# A fitted model's guesses for materials that may not exist (not simulated directly)

Sn(100) on BaWO4(001) (scheelite structure)
functional: ML-r2SCAN+rVV10 with HSE06 band edges
electron Schottky barrier: 2.1 eV

NiAl(110) on WO3(010) (monoclinic tungsten trioxide structure)
functional: ML-r2SCAN+rVV10 with HSE06 band edges
electron Schottky barrier: -0.1 eV

Pb(001) on MgWO4(010) (wolframite structure)
functional: ML-r2SCAN+rVV10 with HSE06 band edges
electron Schottky barrier: 0.8 eV

interface between Ag(001) and CaWO4(001) (scheelite type)
functional: ML-r2SCAN+rVV10 with HSE06 band edges
electron Schottky barrier: 1.0 eV